Rough figures, taken from calculations and perturbed at random

* monoclinic HfO2, first-neighbour pair formed by the Lu_Hf substitutional defect and a single Ta atom replacing Hf: approximate HSE06 fixed-charge binding energy (q = -2) -0.24 eV